# Approximate values from a learned model for known or invented materials

With ML-r²SCAN, we obtain for Na3Cs3W2O6F6 (P21/m) a width of the widest forbidden frequency range between phonon bands of 150 cm-1.

Calculations on Mg2VSe4 (P-1) with ML-r²SCAN yield a width of the widest forbidden frequency range between phonon bands of 7 cm-1.

Calculations on sodium chromium disulfide (NaCrS$_{2}$) (R-3m, no. 166) with ML-r²SCAN yield a width of the widest forbidden frequency range between phonon bands of 1 cm-1.

With ML-r²SCAN, we obtain for LaHfCo$_{6}$B$_{4}$ (Pmmm, no. 47) a width of the widest forbidden frequency range between phonon bands of 67 cm-1.

Calculations on Ti$_{5}$Si$_{4}$ (P4$_{1}$2$_{1}$2, no. 92) with ML-r²SCAN yield a width of the widest forbidden frequency range between phonon bands of 20 cm-1.

With ML-r²SCAN+U, we obtain for Y$_{2}$NiTiO$_{6}$ (P2$_{1}$/c, no. 14) a width of the widest forbidden frequency range between phonon bands of 28 cm-1.

Calculations on Cd4BeTe5 (I-4) with ML-r²SCAN+rVV10 yield a width of the widest forbidden frequency range between phonon bands of 245 cm-1.

Calculations on Na2Li7Ni8H27 (P-1) with ML-r²SCAN yield a width of the widest forbidden frequency range between phonon bands of 554 cm-1.

Calculations on Mg$_{3}$WO$_{6}$ (R-3, no. 148) with ML-r²SCAN yield a width of the widest forbidden frequency range between phonon bands of 48 cm-1.

With ML-r²SCAN, we obtain for Y2(CO3)3 (I213) a width of the widest forbidden frequency range between phonon bands of 374 cm-1.

Calculations on MgVO2 (R-3m) with ML-r²SCAN+U yield a width of the widest forbidden frequency range between phonon bands of 5 cm-1.

Calculations on Mg$_{3}$In$_{3}$CuSe$_{10}$ (C2, no. 5) with ML-r²SCAN+rVV10 yield a width of the widest forbidden frequency range between phonon bands of 26 cm-1.

With ML-r²SCAN, we obtain for Li$_{8}$AsPS (P-1, no. 2) a width of the widest forbidden frequency range between phonon bands of 0 cm-1.

Calculations on BaSm$_{2}$PtO$_{5}$ (P4/mbm, no. 127) with ML-r²SCAN yield a width of the widest forbidden frequency range between phonon bands of 142 cm-1.

Calculations on Sn$_{3}$PbSe$_{6}$S$_{2}$ (P2$_{1}$, no. 4) with ML-r²SCAN yield a width of the widest forbidden frequency range between phonon bands of 30 cm-1.

Calculations on weberite-type Na$_{2}$MgInF$_{7}$ with ML-r²SCAN yield a width of the widest forbidden frequency range between phonon bands of 14 cm-1.

With ML-r²SCAN, we obtain for Au$_{2}$BiP$_{2}$ (C2/m, no. 12) a width of the widest forbidden frequency range between phonon bands of 84 cm-1.

Calculations on CuHg$_{2}$InS$_{4}$ (Pmn2$_{1}$, no. 31) with ML-r²SCAN yield a width of the widest forbidden frequency range between phonon bands of 55 cm-1.

Calculations on Li$_{2}$CeSb$_{2}$ (P-3m1, no. 164) with ML-r²SCAN yield a width of the widest forbidden frequency range between phonon bands of 73 cm-1.

With ML-r²SCAN, we obtain for dimolybdenum carbide (Mo$_{2}$C) (P-3m1, no. 164) a width of the widest forbidden frequency range between phonon bands of 242 cm-1.

With ML-r²SCAN, we obtain for BaRa$_{2}$SnO$_{5}$ (Imma, no. 74) a width of the widest forbidden frequency range between phonon bands of 26 cm-1.

With ML-r²SCAN+U, we obtain for PrCu3Fe4O12 (Pmm2) a width of the widest forbidden frequency range between phonon bands of 6 cm-1.

Calculations on Nb$_{5}$H$_{4}$ (I4/m, no. 87) with ML-r²SCAN yield a width of the widest forbidden frequency range between phonon bands of 747 cm-1.

With ML-r²SCAN, we obtain for LaRu$_{3}$Ga$_{2}$ (P6/mmm, no. 191) a width of the widest forbidden frequency range between phonon bands of 3 cm-1.

With ML-r²SCAN, we obtain for Ta$_{6}$Zr$_{16}$Si$_{7}$ (Fm-3m, no. 225) a width of the widest forbidden frequency range between phonon bands of 48 cm-1.

With ML-r²SCAN+rVV10, we obtain for Sn$_{3}$Te$_{2}$ (I4/mmm, no. 139) a width of the widest forbidden frequency range between phonon bands of 0 cm-1.

With ML-r²SCAN, we obtain for Rb$_{5}$SiO$_{4}$(OH) (C2/m, no. 12) a width of the widest forbidden frequency range between phonon bands of 2498 cm-1.

Calculations on Sr$_{2}$SnGe$_{9}$Se$_{8}$S$_{4}$ (Pm, no. 6) with ML-r²SCAN+rVV10 yield a width of the widest forbidden frequency range between phonon bands of 19 cm-1.

Calculations on AlMnAg2Se4 (#82) with ML-r²SCAN+rVV10 yield a width of the widest forbidden frequency range between phonon bands of 94 cm-1.

Calculations on GeHNaN$_{4}$O (Fmmm, no. 69) with ML-r²SCAN+rVV10 yield a width of the widest forbidden frequency range between phonon bands of 1802 cm-1.

Calculations on Ti$_{3}$PbS$_{8}$ (C2/m, no. 12) with ML-r²SCAN yield a width of the widest forbidden frequency range between phonon bands of 1 cm-1.

With ML-r²SCAN, we obtain for ordered Hf$_{0.5}$Zr$_{1.5}$Si (Pmmm, no. 47) a width of the widest forbidden frequency range between phonon bands of 40 cm-1.